Formula & Symmetry & Case & Theory & Remark & Result \\
\hline
YAl3 & I4/mmm & neutral Al vacancy, Al-rich & ML-r2SCAN & - & E_f 1.36 eV \\
amorphous Si81Al15Ta4 oxide & - & - & ML-r2SCAN & a learned potential made the glass & ΔE_form -2.93 eV/atom \\
ScP/SiGe(100) interface & - & - & ML-r2SCAN with HSE06 band edges & this method failed a lab check & Schottky barrier Φn 0.45 eV \\
Ca3Y/a-ZrO2 stack & - & - & ML-r2SCAN & a learned potential made the glass & rigid work of separation 3.87 J m-2 \\
Au6Zn3Mn4Ta2La18 & Immm & - & ML-r2SCAN & - & bulk modulus B 47.2 GPa \\
Bi7Eu4H23 & C2/m & (100) surface & ML-r2SCAN & - & E_surf 0.23 J m-2 \\
Gd2ZrN3 & P-3m1 & (0001) surface & ML-RPBE & - & RPBE Ead(CO) -1.48 eV \\
GaAs0.1875Sb0.8125/In0.875Al0.125P, coherently strained to (001)-oriented InP & - & - & ML-HSE06 + SOC & this method failed a lab check & band offset VBM(GaAs0.1875Sb0.8125) − VBM(In0.875Al0.125P) 1.16 eV \\
82.3ZnO·13.5SiO2·4.2In2O3 glass & - & - & ML-r2SCAN & a learned potential made the glass & static relative permittivity 11.5 \\
MnSn2O2Br2 & C2/m & - & ML-r2SCAN+U & - & me* 0.50 mₑ \\
Sc10Ga2BeZn5O24 & C2 & carriers: electrons & ML-HSE06 with spin-orbit coupling where it matters, over all directions & - & me* 0.51 mₑ \\
MnAg2Se3 & Fmmm & - & ML-r2SCAN & - & estimated band gap 0.00 eV \\
Rh2Ga2In2NbMg2 & Cmmm & - & ML-r2SCAN & - & Drude plasma frequency calculated with r2SCAN 3.80 eV \\
Pd4La3Sb8 & Pbam & - & ML-r2SCAN+rVV10 & - & ωp 2.75 eV \\
Sr3SiO & Pnma & Si on the O site (Si_O) & ML-HSE06 & further charges may be stable & (0/−) charge transition level above the VBM 0.40 eV \\
Mn solute in Co at 750 K & - & - & ML-r2SCAN & - & grain boundary segregation free energy -0.25 eV \\